Machine-learning estimates, not calculations

According to estimated DFT-HSE06, P on Si's site next to interstitial Co in diamond cubic Si in Fd-3m has a binding energy of the complex for Fermi level in the middle of the gap (positive = bound) of -0.53 eV.